A fitted model's guesses for real and hypothetical materials (not simulated directly):

crystal  space group  system  method  remark  result
tetragonal TiZrFeCo  P4̄m2, tetragonal  -  ML-r²SCAN  -  intraband plasma frequency 4.47 eV
PrB₆(111)/AlGaN₂(010) [wurtzite (10-10)], coincidence cell 4  -  -  ML-r²SCAN+rVV10 with HSE06 band edges  this method failed a lab check; 4f levels left out  ΦBn 1.77 eV
HgZnTeSe  R3m  interstitial H  an ML model of the study of a defect (r²SCAN, against HSE06's band edges)  further charges may be stable  E_f(defect) at EF = (EV + EC)/2 for the most favorable chemical potentials 1.46 eV
tetragonal TiZn₄Mo₃N₈  I4/mmm, tetragonal  -  ML-r²SCAN  -  electron effective mass m* 0.73 m0
NaBi12O20  I23  -  ML-r²SCAN  -  intraband plasma frequency 0.78 eV
triclinic SrScAs₃O₁₀  P1̄, triclinic  -  ML-r²SCAN  -  bulk elastic modulus 64 GPa
triclinic RbY(SeO₃)Br₂  P1̄, triclinic  -  ML-r²SCAN  -  high-frequency relative permittivity 2.87
Pt3Ga2Ge4  C2/m  (11-1) surface  ML-r²SCAN  -  work function φ 4.58 eV